Estimates for ideal, clean interfaces

ML-r²SCAN+rVV10 run on hexagonal WC (10-10)/hexagonal PdTe (10-10) finished: work of separation W_sep = 1.54 J/m²
ML-r²SCAN+rVV10 run on trigonal HfTe2 (0001)/cubic Ge (110) (remark: this method failed a lab check: work of separation) finished: work of separation W_sep = 0.33 J/m²